Rh4Zn3Al [R-3m, no. 166] by ML-r2SCAN meta-GGA → intraband plasma frequency 6.42 eV
Sr2RaAs2 [Cmc2_1, no. 36] by ML-r²SCAN+rVV10 → predicted bandgap 1.17 eV
Co6FeRu [I4/mmm, no. 139] by ML-r2SCAN meta-GGA → intraband plasma frequency 5.68 eV
LaPd2Al4 [Pnnm] by ML-r2SCAN meta-GGA → K0 105 GPa
LaAgF4 [P3, no. 143] by ML-G0W0 with spin-orbit coupling → predicted bandgap 6.40 eV
Y2Se3 [Fddd, no. 70], interstitial lithium by ML-r²SCAN+rVV10 with HSE06 band edges (remark: further charges may be stable) → (0/+) level relative to the valence band maximum 2.05 eV
Pd(SeO4)2 [C2/m] by ML-HSE06 hybrid DFT → high-frequency dielectric constant ε∞ 3.69
junction between AgNbO3 and AgTaO3 on SrTiO3(001) by an ML model of a dielectric-dependent hybrid+SOC (remark: this method failed a lab check) → Ev(AgNbO3) - Ev(AgTaO3) 0.30 eV
Nd2NiPtO6 [P4/nbm, no. 125], substitutional copper on the platinum site by ML-HSE06 hybrid DFT (remark: further charges may be stable; 4f levels left out) → acceptor ionization energy (-/0) 0.74 eV
Li29B6Ni4 [I4/mmm, no. 139], (001)-oriented surface by ML-r2SCAN meta-GGA → surface energy σ 0.45 J/m2
Zr15SnO32 [I-42m, no. 121], (112)-oriented surface by ML-r2SCAN meta-GGA → surface energy σ 1.37 J/m2
IrSbTe [P2_13, no. 198], interstitial copper by an ML model of the study of a defect (r²SCAN+rVV10, against HSE06's band edges) (remark: further charges may be stable) → defect formation energy for a midgap Fermi level, minimized over the allowed atomic chemical potentials 1.33 eV